Learned estimates of DFT results for materials that may not exist.

| crystal | symmetry | method | predicted band gap [eV] |
|---|---|---|---|
| Ir3W | C2/c | ML-HSE06 | 0.00 |